ML-r2SCAN meta-GGA predicts that Ca8GaZn2 (space group C2/m, no. 12) has a plasma frequency ω_p of 2.16 eV.
ML-r2SCAN meta-GGA predicts that Sr2IrZn3Ru4 (space group P-4m2) has a plasma frequency ω_p of 3.09 eV.